Surrogate-model predictions

Task: estimate the ML-estimated HSE06 result for Be substituting for Al and the Na-on-Al substitution side by side in theta-Al2O3.
Answer: binding energy (Fermi level at the conduction band's bottom) -0.87 eV